Surrogate-model predictions

We ran ML-estimated r²SCAN on Pd_i migration in monoclinic hafnium oxide [P21/c] (neutral charge state) and found that its migration barrier is 2.34 eV.
We ran ML-estimated HSE06 on the complex formed by phosphorus substituting for carbon and vanadium substituting for carbon in 4H-silicon carbide [P63mc] and found that its E_bind (neutral pair from neutral constituents, positive if bound) is 0.94 eV.